Machine-learning estimates, not calculations

crystal  method  remark  work of separation [J/m^2]
cubic YPt3(111)/orthorhombic SiSe2(100) junction  surrogate r²SCAN+rVV10  this method failed a lab check: work of separation  0.66
cubic Pt(100)/rhombohedral AgScO2(0001) junction  surrogate r²SCAN+rVV10  this method failed a lab check: work of separation  2.16